Predictions of a model fitted to DFT for materials that may not exist.

When B2Th4O11 [C2/c] is calculated with ML-r2SCANh, the total (electronic + ionic) dielectric constant is 19.9. When LaYCoAlO6 [Pc] is calculated with ML-DFT-r2SCAN, the total (electronic + ionic) dielectric constant is 19.4. We ran ML-r2SCAN and PBEsol+U on AcFeAsO [P4/nmm] and found that its total (electronic + ionic) dielectric constant is 28.6. We ran ML-DFT-r2SCAN on Ni4Ti3As2Sb2 [I-42m] and found that its total (electronic + ionic) dielectric constant is 24.7. When La4Sr3O9 [Cc] is calculated with ML-DFT-r2SCAN, the total (electronic + ionic) dielectric constant is 27.8. When Ti3MgLa2Na2Te12 [P-1] is calculated with ML-r2SCAN+U and HSE06, the total (electronic + ionic) dielectric constant is 22.8. When WSrBa2O6 [R-3m] is calculated with ML-r2SCAN+U and HSE06, the total (electronic + ionic) dielectric constant is 32.5. We ran ML-DFT-r2SCAN on BiTl2CaP2O8 [P21/c] and found that its total (electronic + ionic) dielectric constant is 19.1. When Cu6Np2Rb4K3O12 [P-1] is calculated with ML-r2SCAN+U and HSE06, the total (electronic + ionic) dielectric constant is 8.1. When Nb2Cd2O7 [P-1] is calculated with ML-DFT-r2SCAN, the total (electronic + ionic) dielectric constant is 17.3. We ran ML-DFT-r2SCAN on CrNdO3 [P21/m] and found that its total (electronic + ionic) dielectric constant is 17.4. When CsTbCdTe3 [Cmcm] is calculated with ML-r2SCAN and r2SCAN+rVV10, the total (electronic + ionic) dielectric constant is 11.8. When Na2SrOsO6 [P21/c] is calculated with ML-DFT-HSE06, the total (electronic + ionic) dielectric constant is 18.0. When Bi2PbSe4 [R3m] is calculated with ML-r2SCAN and r2SCAN+rVV10, the total (electronic + ionic) dielectric constant is 60.8. When TiP2S6 [P-1] is calculated with ML-DFT-r2SCAN, the total (electronic + ionic) dielectric constant is 10.9. When V3InO9 [C2/c] is calculated with ML-DFT-r2SCAN, the total (electronic + ionic) dielectric constant is 7.8. We ran ML-DFT-r2SCAN on SmP3O9 [Cc] and found that its total (electronic + ionic) dielectric constant is 6.02. When SrLa2Cr2GeWO11 [P1] is calculated with ML-r2SCAN+U and HSE06, the total (electronic + ionic) dielectric constant is 22.9. We ran ML-r2SCAN and r2SCAN+rVV10 on SnTe2S6 [P1] and found that its total (electronic + ionic) dielectric constant is 19.8. We ran ML-r2SCAN and r2SCAN+rVV10 on Tl2Se3 [C2/m] and found that its total (electronic + ionic) dielectric constant is 39.1. When BaCrP2O8 [P-3] is calculated with ML-r2SCAN+U and HSE06, the total (electronic + ionic) dielectric constant is 13.3. When CoCd3Cl8 [R-3m] is calculated with ML-r2SCAN+U and HSE06, the total (electronic + ionic) dielectric constant is 6.27. When UYRa2O6 [P321] is calculated with ML-r2SCAN+U and HSE06, the total (electronic + ionic) dielectric constant is 20.5. We ran ML-r2SCAN and r2SCAN+rVV10 on InAlS2 [I4/mcm] and found that its total (electronic + ionic) dielectric constant is 22.3. We ran ML-DFT-r2SCAN on Mg2CN2F2 [P-3m1] and found that its total (electronic + ionic) dielectric constant is 5.96. When Dy2O6S [C2/c] is calculated with ML-DFT-r2SCAN, the total (electronic + ionic) dielectric constant is 12.9. When W4NiMgO12 [Cc] is calculated with ML-r2SCAN+U and PBEsol+U, the total (electronic + ionic) dielectric constant is 26.1. We ran ML-DFT-HSE06 on WY3N5 [P-3m1] and found that its total (electronic + ionic) dielectric constant is 19.5. When CrHPO3·2H2O [P212121] is calculated with ML-r2SCAN+U and HSE06, the total (electronic + ionic) dielectric constant is 5.16. When Ra2P2TeO9 [C2/c] is calculated with ML-DFT-r2SCAN, the total (electronic + ionic) dielectric constant is 12.2. When YLaSe3 [Pnma] is calculated with ML-r2SCAN and r2SCAN+rVV10, the total (electronic + ionic) dielectric constant is 19.1. When SnMnTa2Sr4O12 [P3m1] is calculated with ML-r2SCAN+U, the total (electronic + ionic) dielectric constant is 33.1.